All results below come from a machine-learned surrogate that estimates what the named method would give; none is a calculation or measurement. Some random noise has been added.

The ML-estimated HSE06 data give the binding energy of the complex (positive if bound) for neutral pair from neutral constituents for the Li–Ga complex (Li_i–Ga_Si) in zincblende SiGe (alloy in an ordered configuration) as about 1.41 eV.
The entry for the Ta (110)/AlF3 (11-20) boundary decorated with 3/4 ML of F (remark: not checked against measurements) records the ML-estimated r²SCAN relaxed work of separation (impurity left on the energetically preferred surface) as 0.5 J/m2.
Turning to Sb on P's site next to interstitial Ru in zinc-blende InP (F-43m), the ML-estimated HSE06 binding energy (positive if they attract) (between neutral defects) amounts to 0.3 eV.
Q: What is the ML-estimated r²SCAN work of adhesion (energy per area to part the interface into relaxed surfaces, leaving the impurity where the energy is lower) for the interface between Ir (111) and SrF2 (110) containing B at a coverage of 0.27 ML (remark: not checked against measurements)? A: 1.1 J/m2.
For the tungsten-scandium pair (W_i–Sc_i) in zinc-blende SiGe (chemically ordered alloy), the binding energy (positive if they attract) (between neutral defects) at the ML-estimated HSE06 level of theory is about 1.3 eV.
For Cr (110) in contact with NiGe (210) across an interface containing H at 2/3 monolayer coverage (remark: not checked against measurements), we find the ML-estimated r²SCAN relaxed separation energy per unit area to be about 1.8 J/m2.
For reference, the ML-estimated r2SCAN+rVV10 separation energy per unit area (after relaxation, impurity kept on the side that minimizes the energy) for the Cu3Au (111)/CaF2 (111) junction incorporating an amount of Cl equivalent to 0.38 ML (remark: this method failed a lab check: a work of adhesion's change between two substrates) is 0.4 J/m2.
We consider a Fe substitutional on Ge neighboring a W interstitial in zinc-blende Si0.5Ge0.5 (F-43m, ordered alloy structure), for which the ML-estimated HSE06 binding energy (positive if they attract) (between neutral defects) is about 2.05 eV.
Result for the complex formed by calcium-site zirconium and fluorine-site nitrogen (Zr_Ca–N_F) in fluorite CaF2, ML-estimated HSE06 level, pair binding energy (positive means attraction) for neutral pair from neutral constituents: 5.6 eV.
Applied to Al on Ge's site next to interstitial Ru in zinc-blende SiGe (F-43m, an ordered alloy), ML-estimated HSE06 gives the pair binding energy (neutral pair from neutral constituents, energy released on pairing) as 1.45 eV.
For one Bi atom in place of a host Ge atom at the interface of YPb3 on Ge (001) (remark: an idealized interface), the interfacial segregation energy (energy at the preferred interface site, taking the semiconductor interior as zero) at the ML-estimated r²SCAN level of theory is -2.0 eV.
According to ML-estimated r²SCAN, the segregation energy per atom (most stable interface position minus a position inside the semiconductor) for the In-on-Si substitution where Hf2Ga (relaxed from COD 1524524) meets SiGe (001) (remark: an idealized interface) equals about -1.11 eV.
Our ML-estimated r²SCAN estimate of the relaxed work of separation (cost per unit area of detaching the film, with the impurity on the more favourable face) for an interface holding 8.2 F atoms per square nanometre between Co (0001) and baddeleyite-type HfO2 (111) (remark: not checked against measurements) is 1.29 J/m2.
Based on ML-estimated HSE06, the E_bind for neutral pair from neutral constituents (isolated defects minus complex) for the (F_O–Co_Hf) defect complex in ordered Hf0.5Zr0.5O2 (Pc, monoclinic, ordered alloy structure) is estimated at 5.1 eV.
Modelling the V_S-Cl_i associate in molybdenite (MoS2) (P63/mmc) with ML-estimated HSE06, one finds that the E_bind for neutral defects (energy released on pairing) is about 5.0 eV.
Modelling the Zn4V complex in Si after capturing one Mo atom in an interstitial position with ML-estimated HSE06, one finds that the incremental binding energy (separate cluster and interstitial minus the combined complex, all neutral) is 2.4 eV.
ML-estimated HSE06 | Se on Ge's site next to interstitial N in zinc-blende SiGe (F-43m, an ordered alloy) | binding energy for neutral pair from neutral constituents (positive means attraction) | 1.7 eV
